ML estimates for possibly hypothetical materials.

When BaInF5 (space group C2/c) is calculated with ML-DFT-HSE06, the electronic dielectric constant is 2.13. We ran ML-DFT-HSE06 on a native S interstitial in Cd3ZnS4 (space group P-43m) (remark: further charges may be stable) and found that its ε(+/0) − E_v is 0.58 eV. When Rb3Y2NpTe6 (space group C2/m) is calculated with ML-r²SCAN+rVV10, the m_e* is 0.51 m0. When PtCuSn2 (space group P-3m1) is calculated with ML-DFT-r2SCAN, the room-temperature resistivity is 7.9 μΩ-cm. We ran ML-DFT-HSE06 on NiWO(PO4)2 (space group Pnma) and found that its predicted E_gap is 3.31 eV. When SiO2-La2O3-Y2O3 glass (molar ratio 63.9:30.6:5.4) is calculated with ML-DFT-r2SCAN (remark: a learned potential made the glass), the predicted band gap E_g including band-tail states is 4.53 eV. We ran ML-r²SCAN+rVV10 on C21H34O4SSi (space group P1) and found that its m_e* is 9.6 m0. When a neutral vacant Cu site in Cu3GaGe (space group Pmmn) (Cu-rich) is calculated with ML-DFT-r2SCAN, the defect formation enthalpy ΔH_f is 0.21 eV. We ran ML-r²SCAN+U and HSE06 on HgMnF6 (space group I4122) and found that its static relative permittivity is 6.9. When CaMgSc2Al2Si2O12 (space group C2) is calculated with ML-DFT-r2SCAN, the rigidity modulus is 76 GPa. We ran ML-DFT-r2SCAN on Lu6PaMnSi2C3 (space group P4/mmm) and found that its room-temperature resistivity is 68 μΩ-cm. When a neutral vacant Ge site in Ba2GeSi (space group P21/m) (Ge-rich) is calculated with ML-r²SCAN+rVV10, the defect formation enthalpy ΔH_f is 1.93 eV. We ran ML-DFT-r2SCAN on Ba6AuP (space group C2/c) and found that its B_0 is 11.7 GPa. We ran ML-r²SCAN+rVV10 on C10H6F3NaN6 (space group P-1) and found that its hole effective mass is 13.5 m0. When AuBO3 (space group R-3c) is calculated with ML-PBE0, the ΔE_f is -1.14 eV per atom. When a (0001)-oriented Zr3Ta2N6 surface (space group R-3m) is calculated with ML-RPBE, the E_ad of O using RPBE is 0.83 eV.